ML-r2SCAN with spin–orbit coupling gives Cs2RbBr3 (#164) a valence spin splitting of 0.00 meV. ML-r2SCAN with spin–orbit coupling predicts that S6H15N3O9 (#4) has a valence spin splitting of 0.03 meV. ML-r2SCAN with spin–orbit coupling gives InPaO4 (P4/mmm) a valence spin splitting of 0.00 meV. ML-r2SCAN with spin–orbit coupling predicts that Sr3Hf2TiO9 (#164) has a valence spin splitting of 0.00 meV. ML-r2SCAN with spin–orbit coupling predicts that Cu2CoLaO4 (#164) has a valence spin splitting of 0.00 meV. ML-r2SCAN with spin–orbit coupling gives K2Cs2TiS4 (#21) a valence spin splitting of 0.04 meV. ML-r2SCAN with spin–orbit coupling gives Fr3RbTe2O8 (#164) a valence spin splitting of 0.00 meV. ML-r2SCAN with spin–orbit coupling gives Ba3Ra2Hg5O10 (R-3m) a valence spin splitting of 0.00 meV. ML-r2SCAN with spin–orbit coupling gives Fr2Na2SrSb2 (#166) a valence spin splitting of 0.00 meV. ML-r2SCAN with spin–orbit coupling gives Li4Lu(CO3)3F (Cc) a valence spin splitting of 0.40 meV. ML-r2SCAN with spin–orbit coupling gives Sr3YSb3 (#15) a valence spin splitting of 0.00 meV. ML-r2SCAN with spin–orbit coupling predicts that C32H34N2O2Se2 (#2) has a valence spin splitting of 0.00 meV. ML-r2SCAN with spin–orbit coupling gives Ca(BF4)2 (calcium tetrafluoroborate) (#25) a valence spin splitting of 0.19 meV. ML-r2SCAN with spin–orbit coupling gives SnGaNiO4(OH) (#62) a valence spin splitting of 0.00 meV. ML-r2SCAN with spin–orbit coupling gives RbZn4(BO3)3 (#13) a valence spin splitting of 0.00 meV. ML-r2SCAN with spin–orbit coupling gives Rb2ZnO2 (C2/m) a valence spin splitting of 0.00 meV.